SiC(110) (F-43m)/MoSe<sub>2</sub>(0001) heterojunction | ML-r2SCAN+rVV10 with HSE06 band edges | VBM of SiC relative to MoSe<sub>2</sub>: -1.05 eV
Hf<sub>2</sub>TaTiNbN<sub>5</sub> [#65] | ML-DFT-r2SCAN | bulk modulus: 302 GPa